# Machine-learning estimates for possibly hypothetical materials (not simulated directly)

ML-r2SCAN gives Ba–Pb–Al–La–O glass (34.1 at.% Ba, 6.2 at.% Pb, 3.8 at.% Al, 3.8 at.% La and 51.9 at.% O) (remark: a learned potential made the glass) a static dielectric constant of 17. ML-r2SCAN gives amorphous La50Ir36Sr14 oxide (remark: a learned potential made the glass) a static dielectric constant of 19. ML-r2SCAN gives Si–Zn–Zr–B–O glass (18.3 at.% Si, 10.5 at.% Zn, 5.2 at.% Zr, 3.4 at.% B and 62.6 at.% O) (remark: a learned potential made the glass) a static dielectric constant of 8. ML-r2SCAN gives amorphous Te69Hf26Ti5 oxide (remark: a learned potential made the glass) a static dielectric constant of 18. ML-r2SCAN gives Hf–Te–Ta–Sr–O glass (15.5 at.% Hf, 8.1 at.% Te, 6.1 at.% Ta, 4 at.% Sr and 66.3 at.% O) (remark: a learned potential made the glass) a static dielectric constant of 17. ML-r2SCAN predicts that B–O–N glass (46.8 at.% B, 19.1 at.% O and 34 at.% N) (remark: a learned potential made the glass) has a static dielectric constant of 5.2. ML-r2SCAN gives Al–Si–Li–O glass (18.3 at.% Al, 16.4 at.% Si, 3.4 at.% Li and 61.9 at.% O) (remark: a learned potential made the glass) a static dielectric constant of 6.0. ML-r2SCAN predicts that amorphous Ge23As15Se43S19 (remark: a learned potential made the glass) has a static dielectric constant of 8. ML-r2SCAN gives HfGeAsSe glass (atomic ratio Hf:Ge:As:Se = 10:16:35:39) (remark: a learned potential made the glass) a static dielectric constant of 14. ML-r2SCAN predicts that GaGeTe glass (atomic ratio Ga:Ge:Te = 47:19:34) (remark: a learned potential made the glass) has a static dielectric constant of 19. ML-r2SCAN predicts that GeSe glass (atomic ratio Ge:Se = 56:44) (remark: a learned potential made the glass) has a static dielectric constant of 21. ML-r2SCAN gives amorphous Ba70Zr16Si14 oxide (remark: a learned potential made the glass) a static dielectric constant of 16. ML-r2SCAN gives TaSeS glass (atomic ratio Ta:Se:S = 10:44:46) (remark: a learned potential made the glass) a static dielectric constant of 8. ML-r2SCAN gives TiSiCH glass (atomic ratio Ti:Si:C:H = 38:19:33:10, 2.996 g/cc) (remark: a learned potential made the glass) a static dielectric constant of 16. ML-r2SCAN gives Zr–Pb–O glass (22.8 at.% Zr, 15.8 at.% Pb and 61.4 at.% O) (remark: a learned potential made the glass) a static dielectric constant of 23. ML-r2SCAN predicts that GeSiSe glass (atomic ratio Ge:Si:Se = 47:4:49) (remark: a learned potential made the glass) has a static dielectric constant of 19. ML-r2SCAN predicts that amorphous Hf56Zr44 oxynitride with 24% N (remark: a learned potential made the glass) has a static dielectric constant of 25. ML-r2SCAN gives amorphous In63Nb37 oxide (remark: a learned potential made the glass) a static dielectric constant of 19. ML-r2SCAN predicts that GeBSe glass (atomic ratio Ge:B:Se = 29:38:33) (remark: a learned potential made the glass) has a static dielectric constant of 15. ML-r2SCAN gives SnTeS glass (atomic ratio Sn:Te:S = 45:24:31) (remark: a learned potential made the glass) a static dielectric constant of 35. ML-r2SCAN predicts that Si–Al–O–N glass (32.6 at.% Si, 4.4 at.% Al, 45.4 at.% O and 17.6 at.% N) (remark: a learned potential made the glass) has a static dielectric constant of 5.4. ML-r2SCAN gives LuSiSeS glass (atomic ratio Lu:Si:Se:S = 27:35:20:18) (remark: a learned potential made the glass) a static dielectric constant of 15. ML-r2SCAN gives Ta–Al–Si–O glass (22.6 at.% Ta, 5.5 at.% Al, 2.4 at.% Si and 69.5 at.% O) (remark: a learned potential made the glass) a static dielectric constant of 14. ML-r2SCAN predicts that Ga–P–O glass (27.3 at.% Ga, 9.1 at.% P and 63.6 at.% O) (remark: a learned potential made the glass) has a static dielectric constant of 8. ML-r2SCAN gives Si–Y–O glass (27.6 at.% Si, 6.9 at.% Y and 65.5 at.% O) (remark: a learned potential made the glass) a static dielectric constant of 6.0. ML-r2SCAN gives Zr–Hf–Ba–O–N glass (24.1 at.% Zr, 7.7 at.% Hf, 6.5 at.% Ba, 45.1 at.% O and 16.7 at.% N) (remark: a learned potential made the glass) a static dielectric constant of 22. ML-r2SCAN predicts that Al–Ge–W–O glass (14.2 at.% Al, 13.9 at.% Ge, 5.7 at.% W and 66.2 at.% O) (remark: a learned potential made the glass) has a static dielectric constant of 7.4. ML-r2SCAN gives amorphous Al36Y32Zn16La16 oxide (remark: a learned potential made the glass) a static dielectric constant of 16. ML-r2SCAN gives amorphous Ta66Si31Al3 oxide (remark: a learned potential made the glass) a static dielectric constant of 12. ML-r2SCAN predicts that HfGeSe glass (atomic ratio Hf:Ge:Se = 11:21:68) (remark: a learned potential made the glass) has a static dielectric constant of 10. ML-r2SCAN gives AlTe9 glass (remark: a learned potential made the glass) a static dielectric constant of 32. ML-r2SCAN predicts that amorphous Au72Al28 oxide (remark: a learned potential made the glass) has a static dielectric constant of 12.